Formula & Theory & Remark & n-type Schottky barrier [eV] \\
\hline
Fm-3m Al(111) on Fm-3m Li3Sb(110), fit 4 & ML-r2SCAN+rVV10 with HSE06 band edges & this method failed a lab check & 0.40 \\